Surrogate-model predictions

Within ML-predicted HSE06, Ge on the Si site paired with interstitial Ni in 4H-SiC (P63mc) is found to have a binding energy (positive if they attract) (between neutral defects) of 0.08 eV.
The Mg_Ga-Zr_In complex in CuAu-I ordered InGaAs2 (an ordered alloy) was studied in ML-HSE06, where its binding energy (attraction positive) for Mg_Ga(-1) + Zr_In(+1) → Mg_Ga–Zr_In(0) equals 0.28 eV.
Substitutional In on the Zr sublattice beside Ca at a Zr site in monoclinic ZrO2 (P21/c) was studied in surrogate HSE06 (remark: shallow levels aren't counted), where its position of the 0/-1 level above the VBM equals 0.84 eV.
Within ML-predicted HSE06, the Mg_Ti-C_i pair in anatase TiO2 (I41/amd) is found to have a binding energy evaluated at mid-gap of 1.44 eV.
Within estimated HSE06, interstitial Mn diffusion in Y2O3 (Ia-3) (bixbyite, charge 0) is found to have a migration barrier of 0.76 eV.
Vacancy-assisted Li on Ti sites (with V_Ti) in Ti (P63/mmc) (hcp) was studied in ML-r2SCAN, where its rate-limiting migration barrier equals 0.73 eV.
Within ML-estimated HSE06, the first-neighbour pair formed by one Au atom in place of a host Si atom and Pd occupying one Si site in silicon is found to have a binding energy for Au_Si(-1) + Pd_Si(-1) → Au_Si–Pd_Si(-2) of 1.37 eV.
Within ML-predicted HSE06, a nearest-neighbor pair of an In_Ga substitution and Fe in place of one Ga atom in cubic GaP (remark: shallow levels aren't counted) is found to have a transition level above valence band (0/-1) of 0.87 eV.
Within ML-HSE06, Hf on Mo's site next to a vacancy of Mo in 2H-MoS2 (P63/mmc) is found to have a binding energy (positive if they attract) (Hf_Mo(-1) + v_Mo(0) → Hf_Mo–v_Mo(-1)) of 1.22 eV.
Within surrogate HSE06, a nearest-neighbor pair of an oxygen interstitial and an extra, interstitial potassium atom in zinc-blende SiGe (F-43m) (an ordered alloy) is found to have a binding energy (Fermi level at the conduction band's bottom) of 0.35 eV.
The 1NN complex of the H interstitial with substitutional W on the Ge site in rutile GeO2 was studied in surrogate HSE06 (remark: shallow levels aren't counted), where its distance of the +2/+1 level below the conduction band equals 1.03 eV.
Within ML-estimated HSE06, phosphorus substituting for arsenic paired with substitutional silicon on the gallium sublattice in zinc-blende GaAs is found to have a binding energy with the Fermi level at mid-gap of -0.04 eV.
P on Ga's site next to a vacancy of N in wurtzite GaN (P63mc) was studied in ML-estimated HSE06, where its binding energy for P_Ga(+2) + v_N(+1) → P_Ga–v_N(+3) equals -0.97 eV.
In interstitial with charge +3 in polar orthorhombic HfO2 was studied in ML-predicted r2SCAN, where its rate-limiting migration barrier equals 2.02 eV.
Substitutional Re on the Rh sublattice diffusing with a Rh vacancy in Rh (Fm-3m) (fcc) was studied in estimated r2SCAN, where its migration enthalpy equals 1.94 eV.
Within surrogate r2SCAN, the B interstitial in Nb (bcc) is found to have a migration barrier of 0.92 eV.